Learned estimates of DFT results for real and hypothetical materials.

ML-HSE06 predicts that Y₄N₂Te₃(001) [No. 12] (from the bulk band edges) has an ionization potential (IP) of 5.47 eV.
ML-HSE06 predicts that VCrO₃(11̄0) [No. 1] (from the bulk band edges) has an ionization potential (IP) of 5.58 eV.
ML-HSE06 predicts that Ga₂CdO₄(311) [No. 227] (from the bulk band edges) has an ionization potential (IP) of 7.31 eV.
ML-r2SCAN predicts that Sn₂Na₂Se₃(111) [No. 15] (from the bulk band edges) has an ionization potential (IP) of 4.18 eV.
ML-HSE06 predicts that Au₂SiSe₃(010) [No. 9] (from the bulk band edges) has an ionization potential (IP) of 6.06 eV.
ML-HSE06 gives NiBe₂Hg₂Te₅(110) [No. 119] (from the bulk band edges) an ionization potential (IP) of 5.34 eV.
ML-HSE06 gives In₅Y₃S₁₂(104̄) [No. 11] (from the bulk band edges) an ionization potential (IP) of 6.77 eV.
ML-HSE06 predicts that V₄CrFe₃O₁₆(101̄) [No. 5] (from the bulk band edges) has an ionization potential (IP) of 8.44 eV.
ML-HSE06 predicts that Li₂YBH₄S₂(0001) [No. 143] (from the bulk band edges) has an ionization potential (IP) of 5.81 eV.
ML-HSE06 gives NpNa₂TeO₇(131) [No. 40] (from the bulk band edges) an ionization potential (IP) of 7.23 eV.
ML-r2SCAN predicts that Ti₂Li₆O₇(110) [No. 15] (from the bulk band edges) has an ionization potential (IP) of 5.59 eV.
ML-r2SCAN predicts that SnGe₃O₈(101̄0) [No. 154] (from the bulk band edges) has an ionization potential (IP) of 9.11 eV.
ML-HSE06 predicts that MgTe₂O₆(131) [No. 12] (from the bulk band edges) has an ionization potential (IP) of 7.71 eV.
ML-r²SCAN+rVV10 predicts that WO₃(010) [No. 40] (from the bulk band edges) has an ionization potential (IP) of 8.31 eV.
ML-r2SCAN predicts that the (111) surface of Ba3SrIn2Ta2O12 [Pn-3m] (from the bulk band edges) has an ionization potential (IP) of 4.49 eV.
ML-r²SCAN+rVV10 gives MgCeNa₂Te₄(001) [No. 10] (from the bulk band edges) an ionization potential (IP) of 3.84 eV.
ML-HSE06 predicts that Ta₂Sr₂O₇(112) [No. 63] (from the bulk band edges) has an ionization potential (IP) of 6.72 eV.
ML-HSE06 predicts that CrTbO₄F(110) [No. 14] (from the bulk band edges) (remark: 4f levels left out) has an ionization potential (IP) of 9.61 eV.
ML-r2SCAN predicts that PdCs₂H₆(010) [No. 8] (from the bulk band edges) has an ionization potential (IP) of 5.01 eV.
ML-HSE06 predicts that CdP₂F₁₂(001) [No. 2] (from the bulk band edges) has an ionization potential (IP) of 11.63 eV.
ML-HSE06 gives AgAsS(102) [No. 62] (from the bulk band edges) an ionization potential (IP) of 5.23 eV.
ML-r2SCAN gives barite-type BeSrF₄(001) (from the bulk band edges) an ionization potential (IP) of 9.36 eV.
ML-HSE06 gives the (011) surface of Pb2ZrTiO8 [P2/c] (from the bulk band edges) an ionization potential (IP) of 8.05 eV.
ML-HSE06 predicts that the (001) surface of AgAl(SO4)2 [C2/m] (from the bulk band edges) has an ionization potential (IP) of 6.68 eV.